Estimated by a model fitted to DFT

Formula & Theory & Remark & W_sep [J m-2] \\
\hline
Cmcm ZrSi2(010) on P2/c InTaO4(110) & ML-r²SCAN+rVV10 & this method failed a lab check: work of separation & 2.44 \\
P63/mcm Sc5Si3(0001) on Fm-3m Ag(111) & ML-r²SCAN+rVV10 & - & 2.25 \\